Estimates, from a fitted model

Similarly, the ML-estimated incompressibility of BGaH<sub>10</sub>O<sub>2</sub> is 16 GPa.
Similarly, the ML-estimated fundamental gap of Ga<sub>0.65</sub>Al<sub>0.35</sub>As<sub>0.28</sub>P<sub>0.72</sub> is 2.55 eV.
Similarly, the ML-estimated Debye temperature θ_D of InTe<sub>3</sub> is 150 kelvin.
Similarly, the ML-estimated average atomic volume of ErRhAl is 18.61 Å³.
Similarly, the ML-estimated average atomic volume of BAl is 10.39 Å³.
Similarly, the ML-estimated highest phonon frequency of Pr(OAg)<sub>3</sub> is 480 wavenumbers.
Similarly, the ML-estimated elastic constant C12 of Ti1.22Ni0.78 is 136 GPa.
Similarly, the ML-estimated out-of-plane lattice constant of Sc<sub>0.36</sub>Nb<sub>0.64</sub>Fe<sub>2</sub> (P6<sub>3</sub>/mmc) is 8.70 Å.
Similarly, the ML-estimated thermal conductivity k of TlInP<sub>2</sub>S<sub>6</sub> is 1.68 W/(m K).
Similarly, the ML-estimated fundamental gap of RuAl3 is 0.33 eV.
Similarly, the ML-estimated elastic modulus E of LaNi4.67Al0.33 is 156 gigapascals.
Similarly, the ML-estimated thermal conductivity k of Ge<sub>3</sub>Sc<sub>4</sub>Se<sub>12</sub> is 1.21 W/(m K).
Similarly, the ML-estimated elastic constant C11 of Fe0.7Rh0.3 is 208 GPa.
Similarly, the ML-estimated linear expansion coefficient of Fe0.7Rh1.3 is 7.9 10⁻⁶/K.
Similarly, the ML-estimated fundamental gap of BMnVO<sub>5</sub> is 1.74 eV.
Similarly, the ML-estimated hardness of Sm<sub>2</sub>Mn<sub>2</sub>S<sub>7</sub> is 2.27 GPa.